Estimates, from a fitted model

# ML-estimated formation enthalpy [eV/atom]; ML-estimated Debye characteristic temperature [K]
NdLuO3, -3.83 401
K2NaTbCl6, -2.42 213
Ge3Os (#136), -0.12 356
FeCr2, 0.06 543
WTeO5, -1.74 287
CaH4Br2O2, -1.52 242
Rb2O5, -0.81 186
Ti0.7Hf0.3In0.56, -0.26 285